Estimates, from a fitted model

For each compound: ML-estimated thermal conductivity [W/(m K)]; ML-estimated Debye temperature θ_D [K]; ML-estimated formation enthalpy [eV/atom]; ML-estimated highest zone-center phonon frequency [cm-1]; ML-estimated linear thermal expansion coefficient [10⁻⁶ K⁻¹]
Zn<sub>0.84</sub>Be<sub>0.04</sub>Sr<sub>0.048</sub>Mg<sub>0.072</sub>Se 2.49 267 -0.96 380 8.7
Ga<sub>0.75</sub>B<sub>0.25</sub>As 12.0 378 -0.29 590 6.3
K<sub>3</sub>Rb<sub>3</sub>InAs<sub>3</sub> 0.66 164 -0.54 220 31.3
KP<sub>3</sub>H<sub>2</sub>O<sub>9</sub> 1.60 373 -2.20 2100 26.6
Ho2O2(SiN2) 4.46 417 -2.73 1000 6.4
Mn<sub>0.97</sub>Cs<sub>0.03</sub>F<sub>2</sub> 4.09 387 -2.98 480 12.2
MgGe<sub>7</sub> (No. 227) 14.1 320 -0.02 310 10.6
Nd<sub>2</sub>Sm<sub>2</sub>As<sub>2</sub>O<sub>11</sub> 2.51 412 -3.07 830 8.6
BaCdBr<sub>4</sub> 0.53 146 -1.81 180 23.8
Sm<sub>2</sub>ZnS<sub>4</sub> 1.88 276 -1.94 350 9.7
Sn5Sb3 (P63/mcm) 12.1 189 -0.08 130 17.8
Al<sub>0.91</sub>B<sub>0.09</sub>N 14.9 944 -1.57 900 4.6
HfWO<sub>5</sub> 3.51 354 -2.86 990 -0.2
Ca<sub>0.96</sub>Ba<sub>0.04</sub>Te 4.05 241 -1.90 180 15.2
TiGeO<sub>4</sub> 4.97 675 -2.60 860 6.9
Ba5Yb8Mg4O21 2.75 383 -3.42 660 11.1